Estimates, from a fitted model

For each compound: ML-estimated forbidden gap [eV]; ML-estimated thermal conductivity [W m⁻¹ K⁻¹]; ML-estimated electronic dielectric constant
Ge3O6Pr4S6 = 3.5 1.69 4.94
Hf2N3Na = 2.7 9.2 6.6
FeN2S1.2Se1.8Cl4 = 2.2 1.49 4.21
InP0.99O0.01 = 1.3 36.3 9.5
NbO3Pd3Se = 1.1 2.34 8.7
Rh0.8Nb0.2Se3 = 0.79 1.69 12.9
Sm1.95Ho0.05O3 = 4.9 3.17 4.00
Al2Ba4S5Te2 = 2.8 0.82 5.2
OS3Zn3 = 2.4 2.47 5.5
Al0.08Ga0.92As = 1.5 13.9 10.7
ErHSe = 2.2 4.37 7.8
Ba3Cu6O14Pr3 = 1.7 5.6 5.9
Ce0.25Pr0.75KSe4 = 1.5 0.90 7.3
Pnma Sb0.15Bi0.85SI = 1.6 0.65 9.8
Ga3NaSe5 = 2.8 1.41 5.6
CsNa0.92Rb0.08Se = 2.8 0.65 3.79
Cs2BaCuS4 = 1.8 0.66 4.22
Sm0.2Lu1.8SO2 = 4.5 5.3 4.68
CuI0.1F1.9 = 3.0 2.13 2.79
Ge4K10Te17Zn4 = 1.2 0.76 6.2
In5GeSb3Te = 0.26 2.23 15.2
Ag2Na2S4Ti = 2.1 0.73 5.3
ReH5C5BrClO4 = 2.7 1.81 3.10
Ni0.15Co0.85H2O2 (P-3m1, No. 164) = 3.2 4.20 3.26
Pb1.77Sn1.23O4 = 2.8 2.32 5.4
WTe0.15Se1.85 = 1.5 16.3 12.6
La1.5Y0.5O3 = 5.2 3.79 3.82
ErO10ReSTi = 2.8 1.97 3.71
Bi1.3Sb0.7YO4Cl = 2.2 1.62 5.3
W0.8Sn0.2Se2 = 1.1 4.91 12.5
Ce0.8Er0.2O1.9 = 3.1 6.6 5.3
Bi2N4O13 = 3.6 1.05 3.51